Machine-learning estimates, not calculations

According to ML-r2SCAN, Ti interstitial in charge state 0 in SnO (tetragonal) has a migration barrier of 0.83 eV.

At the ML-estimated r2SCAN level, interstitial Ta atoms with charge +3 in In2O3 [Ia-3] (bixbyite) shows a migration barrier of 1.71 eV.

According to ML-estimated r2SCAN, diffusing N interstitials [+3] in bixbyite Y2O3 has a diffusion barrier of 0.97 eV.

According to estimated r2SCAN, mobile interstitial Au in charge state +1 in wurtzite BeO has a hopping barrier for long-range diffusion of 0.77 eV.

At the estimated HSE06 level, Cd(Ga) diffusing via V(Ga) in charge state 0 in zinc-blende GaSb shows an activation energy for migration of 1.74 eV.

According to ML-r2SCAN, vacancy-assisted As on Si sites (with V_Si), q = 0 in 4H-SiC has a rate-limiting migration barrier of 4.61 eV.

According to ML-estimated r2SCAN, the Pt interstitial, q = 0 in WSe2 (bulk 2H) has a migration barrier of 1.28 eV.

At the estimated r2SCAN level, the interstitial C atom in the +2 charge state in HfSiO4 (zircon-type) shows an energy barrier for diffusion (excluding formation) of 1.53 eV.